Estimates from a network trained on simulations for possibly hypothetical materials

P63/mmc Li3P(10-10) on Pna21 ZnSiN2(100) was studied in ML-r²SCAN+rVV10 with HSE06 band edges, where its valence offset (film less substrate) equals 1.64 eV.

A dilute Zn impurity in V in Im-3m was studied in ML-DFT-r2SCAN, where its heat of solution from its element equals -0.05 eV.

Within ML-r²SCAN+rVV10, a two-layer VNi2Te2 slab (remark: this method failed a lab check) is found to have a work of separation of 0.381 J/m².

The Ba_Fe–Fe_Ba double antisite in BaFeO3 in Cmcm (charge: 0) was studied in ML-r²SCAN+U+rVV10, where its energy to exchange two nearby atoms equals 5.06 eV.

The (21-4) surface of Mg3Te4O11 in P-1 was studied in ML-DFT-r2SCAN, where its surface energy equals 0.51 J/m2.

Within ML-DFT-HSE06, MgHg8Ca7O16 in C2/m is found to have a formation energy of -1.68 eV/atom.

Within ML-DFT-r2SCAN, Zr2S in P-3m1 is found to have a bulk modulus of 124 GPa.

A substitutional Tb impurity at the Mg site in MgCdSe2 in R3m was studied in ML-r²SCAN+rVV10 with HSE06 band edges (remark: further charges may be stable; 4f levels left out), where its transition level above valence band (+1/0) equals 2.28 eV.

Na3La2YSe6 in P6_3/m was studied in ML-r²SCAN+rVV10, where its mean lattice thermal conductivity with one isotope of each element at 300 K by the Boltzmann equation in r2SCAN equals 1.50 W/(m K).

Within ML-r²SCAN on a learned potential's paths, O vacancy diffusion in Se10O19 in Pmc2_1 (ion charge: 2, path: the easiest) is found to have a migration barrier of 0.64 eV.

Within ML-r²SCAN with HSE06 band edges, the WGe2–Ga2AsP (001) interface (remark: this method failed a lab check) is found to have an electron barrier of 1.09 eV.

Within ML-r²SCAN with HSE06 band edges, a substitutional Cl impurity at the O site in Ra2CdMoO6 in Fm-3m (remark: further charges may be stable) is found to have a transition level above valence band (+1/0) of 3.00 eV.

O vacancy in BaSr2CaO4 in I4/mmm was studied in ML-DFT-HSE06 (remark: further charges may be stable), where its transition level above valence band (+1/0) equals 3.82 eV.

Within ML-DFT-r2SCAN, the (011) surface of MgWO4 in P2/c (from the bulk band edges) is found to have an ionization energy of 6.66 eV.

Within ML-r²SCAN with HSE06 band edges, the Yb–AlGaN2 (10-10) interface (remark: this method failed a lab check) is found to have an electron barrier of 1.87 eV.

Within ML-BEEF-vdW, on RPBE's structures, the (0001) surface of Ru5Re in P-62m is found to have an adsorption energy of S by BEEF-vdW of -2.53 eV.

Within ML-HSE06+SOC, Zn0.125Cd0.875Te/Hg0.625Cd0.375S0.0625Te0.9375 on CdTe(001) (remark: this method failed a lab check) is found to have a hole barrier from the first layer into the second of -0.28 eV.

Within ML-r²SCAN+rVV10, a two-layer SnTe slab (remark: this method failed a lab check) is found to have a work of separation of 0.387 J/m².

Within ML-DFT-r2SCAN, the GdSi–diamond (110) interface is found to have an interface energy of 3.79 J/m².

The (10-10) surface of KSnS2 in P6_3/mmc was studied in ML-DFT-r2SCAN, where its surface energy equals 0.19 J/m2.

Within ML-r²SCAN+rVV10 with HSE06 band edges, a Fe (110) contact to WSSe monolayer (Se side down) (remark: this method failed a lab check) is found to have an electron barrier of 0.94 eV.

Ba3As14 (011) (P2_1/c) on a GaAs (110) (F-43m) substrate was studied in ML-r²SCAN+rVV10 (remark: this method failed a lab check), where its work of separation equals 0.42 J/m².

Within ML-r²SCAN with HSE06 band edges, an As-site vacancy in BeAl4As4Se in R3m (remark: further charges may be stable) is found to have a transition level above valence band (+1/0) of 1.34 eV.

Within ML-r²SCAN+rVV10 with HSE06 band edges, R-3m Sr2NI(10-14) on Pbca PdSe2(001) is found to have a valence offset (film less substrate) of -0.19 eV.